Surrogate-model predictions

Mn5Si3-type Ti₅Si₃(101̄0)/cubic LaZn(100) interface / ML-r2SCAN+rVV10 / work of separation 3.06 J/m²
cubic LaRu₂(110)/tetragonal AlGaAs₂(100) [zincblende (110)] interface / ML-r2SCAN+rVV10 (remark: this method failed a lab check: work of separation) / work of separation 2.43 J/m²